ML-r²SCAN+rVV10 with HSE06 band edges gives the hafnium oxide (1̄11) (baddeleyite type)–zinc(0001) interface an n-type Schottky barrier height of 1.61 eV. ML-HSE06 hybrid DFT gives a Br-for-Te substitution in MgTe₂ (space group Pa3̄) (remark: further charges may be stable) a (0/-1) CTL above the VBM of 0.87 eV. ML-r²SCAN+rVV10 predicts that Fm3̄m hafnium oxide (110) deposited on Pnma antimony trisulfide (100) (remark: this method failed a lab check) has a work of separation of 0.64 J/m^2. ML-r²SCAN+rVV10 predicts that VPdCuP₂ (100) (space group Pmn2₁) has a vacuum work function of 4.88 eV. ML-r²SCAN+rVV10 predicts that Mn₂Y₃Se₄F₂ (space group R3̄m) has a G-modulus of 24.2 GPa. ML-r²SCAN+rVV10 predicts that Fr2SeBr4Cl2 (space group I4/mmm) has an electron effective mass of 0.47 m_e. ML-r2SCAN meta-GGA gives crystalline Zr₃Ta/amorphous hafnium oxide (remark: a learned potential made the glass; this method failed a lab check) a metal gate effective work function of 3.60 eV. ML-r2SCAN meta-GGA predicts that CaCu₂SiHgSe₃ (010) (space group Cm) has a surface energy per unit area of 0.39 J/m^2. ML-r2SCAN meta-GGA predicts that Ca₂La₃Ga₄AsRh (space group P2₁/c) has a ħω_p of 1.82 eV. ML-r²SCAN+rVV10 gives the fluorite-type calcium fluoride (111)–Cu₃Au(111) interface (remark: this method failed a lab check) a work of separation of 0.43 J/m^2. ML-HSE06 hybrid DFT gives NaSnS₆H₃F₅ (101̄) (space group C2/c) (from the bulk band edges) a VBM depth below vacuum of 7.09 eV. ML-HSE06 hybrid DFT gives InMoN₃ (001) (space group C2/c) (from the bulk band edges) a VBM depth below vacuum of 6.79 eV.